Learned estimates of DFT results for materials that may not exist.

Within ML-DFT (r2SCAN), VLiRb2O4 (Cmc2_1) is found to have an electronic permittivity by r2SCAN of 2.74.

LiGdO3 (P-1) was studied in ML-r2SCAN+U and HSE06, where its electronic permittivity equals 3.41.

Within ML-RPBE, the SnInMg4(3 1 1) surface (P4/mmm) is found to have a work function of 3.71 eV.

The point defect v_O (q = 0) in W2LuTlO8 (C2/c) (oxygen chemical potential at its upper limit) was studied in ML-DFT (r2SCAN), where its formation energy equals 5.31 eV.

Within ML-DFT (r2SCAN), non-crystalline Co0.42Zr0.42W0.11Ni0.05 (remark: a learned potential made the glass) is found to have a formation energy of -0.01 eV/atom.

amorphous Hf50Co30La20 oxide was studied in ML-r2SCAN+rVV10 (remark: a learned potential made the glass), where its density equals 7.87 g/cm³.

Rh on Mg's site in Mg2Ge3O8 (C2/m) (in the growth that favours it most) was studied in ML-r2SCAN with HSE06 band edges (remark: further charges may be stable), where its formation energy with Fermi level in mid gap equals 0.47 eV.

Cs8NaLi3Sc3As13 (Ibam) was studied in ML-r2SCAN+rVV10, where its hole mass equals 1.79 m_e.

Within ML-DFT (r2SCAN), K3Tl(SeO4)2 (P-3m1) is found to have a static dielectric constant of 13.7.

Within ML-DFT (r2SCAN), Be4B on Si(001), with segregated As is found to have an interface energy of 1.26 J/m².

Within ML-DFT (r2SCAN), amorphous SiO2/HfO2 with a mixed-oxide dipole layer (50% Cs, 50% W) (remark: a learned potential made the glass; this method failed a lab check; the HfO2 is largely crystalline) is found to have a threshold shift of -1.230 V.

PbMn4Si2 (P6_3/mmc) was studied in ML-SCAN, where its formation energy equals -0.06 eV/atom.